ML estimates for known or invented materials (not simulated directly).

Calculations on TaCrLa2N5 (space group P21) with ML-r²SCAN yield a hole effective mass of 4.3 m_0.

Calculations on Zr3ScC(211) surface (space group Pm-3m) with ML-PBEsol yield an E_surf of 2.03 J/m2.

Calculations on GaPt3Ti2 (space group R-3m) with ML-r²SCAN yield a ħω_p of 3.37 eV.

Calculations on Zn3Si2S9H4 (space group P21/c) with ML-HSE06 yield an estimated band gap of 4.12 eV.